At the ML-r²SCAN level, the (001) surface of GaMoO4Br [C2/m] shows a predicted electronic band gap of the surface of 2.5 eV.